Estimates from a network trained on simulations for known or invented materials.

Task: estimate the ML-r2SCAN with HSE06 band edges result for the Pd–Si(111) interface (remark: this method failed a lab check).
Answer: Φ_Bn 0.58 eV

Task: estimate the ML-r2SCAN+rVV10 result for Y2PtGa intermetallic (Cmcm).
Answer: incompressibility 88 GPa

Q: What does ML-r2SCAN meta-GGA give for WPd2Mg3 intermetallic (P4/nmm)?
A: The electrical resistivity at 300 K is 10.4 μΩ cm.

Q: What does ML-r2SCAN+rVV10 with HSE06 band edges give for monolayer TiS3 on RhTe2 (remark: this method failed a lab check)?
A: The Φ_Bn is 0.52 eV.